Within ML-DFT (r2SCAN), the monoclinic Mg2SrS3(010) surface (space group No. 9) (from the bulk band edges) is found to have an ionisation energy of 5.67 eV.
Within ML-hybrid DFT (HSE06), the (11-1) surface of CaHgTi2O6 (space group P-1) (from the bulk band edges) is found to have an ionisation energy of 7.39 eV.